At the ML-r²SCAN level, Ni<sub>3</sub>Y<sub>2</sub>B<sub>5</sub> [Ibam] shows a shear-wave speed c<sub>s</sub> of 4.3 km s⁻¹. According to ML-r²SCAN, Mg<sub>3</sub>CuYLa [Fmmm] has a shear-wave speed c<sub>s</sub> of 2.3 km s⁻¹. According to ML-r2SCAN+rVV10, NbSbO<sub>2</sub>F<sub>6</sub> [P-1] has a shear-wave speed c<sub>s</sub> of 2.1 km s⁻¹. At the ML-r2SCAN+rVV10 level, Na2PdTe2 [Cmc21] shows a shear-wave speed c<sub>s</sub> of 1.4 km s⁻¹. According to ML-r²SCAN, Ta<sub>14</sub>TiHf [Cmmm] has a shear-wave speed c<sub>s</sub> of 1.9 km s⁻¹. According to ML-r2SCAN+rVV10, HgIrGd<sub>2</sub> [Fm-3m] has a shear-wave speed c<sub>s</sub> of 1.5 km s⁻¹. According to ML-r2SCAN+U, GdMn3TiO8 [Cm] has a shear-wave speed c<sub>s</sub> of 3.3 km s⁻¹. At the ML-r²SCAN level, Ga<sub>3</sub>Al<sub>3</sub>Sc<sub>2</sub> [Pmmm] shows a shear-wave speed c<sub>s</sub> of 3.8 km s⁻¹. According to ML-r²SCAN, ZnSrSiO<sub>4</sub> [Cmcm] has a shear-wave speed c<sub>s</sub> of 3.0 km s⁻¹. At the ML-r2SCAN+rVV10 level, Sb<sub>9</sub>HfSeS<sub>3</sub> [Cmm2] shows a shear-wave speed c<sub>s</sub> of 1.8 km s⁻¹. At the ML-r2SCAN+U level, Na4PuMo4O16 [I41/a] shows a shear-wave speed c<sub>s</sub> of 2.2 km s⁻¹. According to ML-r²SCAN, Ir<sub>4</sub>RhNb [Cmmm] has a shear-wave speed c<sub>s</sub> of 3.2 km s⁻¹. According to ML-r²SCAN, Ni<sub>4</sub>Sc<sub>4</sub>H<sub>13</sub> [C2/m] has a shear-wave speed c<sub>s</sub> of 3.7 km s⁻¹. At the ML-r²SCAN level, ZrTi12Al34Zn5Cu3 [Pmm2] shows a shear-wave speed c<sub>s</sub> of 4.5 km s⁻¹. At the ML-r²SCAN level, Al<sub>3</sub>GaPd<sub>4</sub>Ba<sub>2</sub> [P-4m2] shows a shear-wave speed c<sub>s</sub> of 1.6 km s⁻¹. According to ML-r²SCAN, Rh<sub>6</sub>Pt<sub>5</sub>CuZn<sub>5</sub>Al<sub>5</sub> [P3m1] has a shear-wave speed c<sub>s</sub> of 2.6 km s⁻¹. At the ML-r²SCAN level, Tm3Y [Pm-3m] shows a shear-wave speed c<sub>s</sub> of 1.8 km s⁻¹. At the ML-r²SCAN level, AgAlGa2 [P4/mmm] shows a shear-wave speed c<sub>s</sub> of 1.5 km s⁻¹. According to ML-r²SCAN, PPdCoSn [I-4m2] has a shear-wave speed c<sub>s</sub> of 2.3 km s⁻¹. According to ML-r²SCAN, SnAl<sub>5</sub>Zr [P4/mmm] has a shear-wave speed c<sub>s</sub> of 2.7 km s⁻¹. According to ML-r²SCAN, SnMnLi₂Se₃S [Cm, no. 8] has a shear-wave speed c<sub>s</sub> of 1.9 km s⁻¹. At the ML-r²SCAN level, CaZr(AlO3)2 [R-3] shows a shear-wave speed c<sub>s</sub> of 4.4 km s⁻¹. At the ML-r²SCAN level, AlSr<sub>3</sub>Si<sub>2</sub> [Imm2] shows a shear-wave speed c<sub>s</sub> of 3.0 km s⁻¹. According to ML-r2SCAN+rVV10, BeS<sub>2</sub> [P-1] has a shear-wave speed c<sub>s</sub> of 3.5 km s⁻¹. At the ML-r2SCAN+rVV10 level, MnTi<sub>3</sub>NdTe<sub>3</sub> [P-3m1] shows a shear-wave speed c<sub>s</sub> of 2.4 km s⁻¹. At the ML-r²SCAN level, Mg6ScPd2 [P-3m1] shows a shear-wave speed c<sub>s</sub> of 2.4 km s⁻¹. According to ML-r²SCAN, PtSe [R3m] has a shear-wave speed c<sub>s</sub> of 1.9 km s⁻¹. According to ML-r²SCAN, LaYZn2In2 [P-3m1] has a shear-wave speed c<sub>s</sub> of 2.6 km s⁻¹. At the ML-r²SCAN level, NiCoCaSi<sub>2</sub> [C2/m] shows a shear-wave speed c<sub>s</sub> of 3.9 km s⁻¹. At the ML-r²SCAN level, NiCoAl<sub>2</sub>Mn<sub>2</sub>Ti<sub>2</sub> [I-4m2] shows a shear-wave speed c<sub>s</sub> of 3.9 km s⁻¹. At the ML-r²SCAN level, TaAlCuTe<sub>4</sub> [Imma] shows a shear-wave speed c<sub>s</sub> of 2.0 km s⁻¹. According to ML-r²SCAN, Au<sub>7</sub>Mg [Im-3m] has a shear-wave speed c<sub>s</sub> of 1.18 km s⁻¹.